According to ML-r²SCAN+rVV10 with HSE06 band edges, P-62m TaN(10-10) on Pmn21 Cu2HgSiSe4(010) (remark: this method failed a lab check) has an electron injection barrier of 0.17 eV.

At the ML-r²SCAN+rVV10 with HSE06 band edges level, MoSe2(0001) covered by TiSi2(010) (Cmcm) (remark: this method failed a lab check) shows an electron injection barrier of 0.43 eV.

At the ML-r²SCAN+rVV10 with HSE06 band edges level, ferroelectric orthorhombic HfO2(110) covered by TiSi(210) (remark: this method failed a lab check) shows an electron injection barrier of 1.96 eV.

According to ML-r²SCAN+rVV10 with HSE06 band edges, I4/mcm Nb5Si3(110) on Fm-3m Li2O(111) (remark: this method failed a lab check) has an electron injection barrier of 2.72 eV.